the strontium europium titanium phosphide SrEuTi₆P₅ [No. 42] was studied in ML-DFT (r2SCAN), where its plasma frequency equals 1.91 eV. Ag₂BiGeMn₄ [No. 123] was studied in ML-r2SCAN+rVV10, where its plasma frequency equals 3.49 eV. Co₃La₁₂OsPd₄V₂ [No. 123] was studied in ML-DFT (r2SCAN), where its plasma frequency equals 2.37 eV. HfTiPb4 [I422] was studied in ML-r2SCAN+rVV10, where its plasma frequency equals 3.54 eV. Au₉P₆PtSc₂ [No. 141] was studied in ML-r2SCAN+rVV10, where its plasma frequency equals 2.98 eV. intermetallic SmRhSn [No. 189] was studied in ML-DFT (r2SCAN), where its plasma frequency equals 3.14 eV. Within ML-r2SCAN+U, Cu₃FO₅ [No. 31] is found to have a plasma frequency of 1.66 eV. Within ML-r2SCAN+U+rVV10, ZrF [R-3m] is found to have a plasma frequency of 1.10 eV. Within ML-r2SCAN+rVV10, La4Te2P5PdPt3 [P2/m] is found to have a plasma frequency of 2.69 eV. Within ML-DFT (r2SCAN), Ba2Cu4BiSb3 [P-3m1] is found to have a plasma frequency of 3.82 eV. Within ML-DFT (r2SCAN), intermetallic U₂In [No. 140] is found to have a plasma frequency of 2.80 eV. Within ML-r2SCAN+rVV10, Bi5Cd2Sb4O2 [C2/m] is found to have a plasma frequency of 2.34 eV. Within ML-DFT (r2SCAN), TaNi5P [P4/mmm] is found to have a plasma frequency of 2.91 eV. intermetallic TaHf [No. 2] was studied in ML-DFT (r2SCAN), where its plasma frequency equals 3.75 eV. EuAgGe3 [I4mm] was studied in ML-DFT (r2SCAN), where its plasma frequency equals 4.34 eV. Within ML-DFT (r2SCAN), Mg4Ti6O4N5 [Cmmm] is found to have a plasma frequency of 3.13 eV. Within ML-DFT (r2SCAN), BaPtAl2Si [I4mm] is found to have a plasma frequency of 4.34 eV. the titanium niobium boride Ti₂NbB₆ [No. 12] was studied in ML-DFT (r2SCAN), where its plasma frequency equals 5.28 eV. Within ML-DFT (r2SCAN), the erbium palladium antimonide ErPdSb [No. 186] is found to have a plasma frequency of 1.09 eV. Within ML-DFT (r2SCAN), Ga₃Ni₄ScSi₂Y₆ [No. 1] is found to have a plasma frequency of 2.20 eV. Within ML-DFT (r2SCAN), FeCuAl2 [P4/mmm] is found to have a plasma frequency of 4.46 eV. intermetallic Ir₄GaBi [No. 123] was studied in ML-DFT (r2SCAN), where its plasma frequency equals 5.21 eV. Within ML-r2SCAN, from the Fermi surface, the strontium silver antimonide Sr₂Ag₃Sb [No. 44] is found to have a mean plasma frequency of 3.05 eV. Within ML-DFT (r2SCAN), intermetallic Ag₂Au₅Zn [No. 139] is found to have a plasma frequency of 7.65 eV.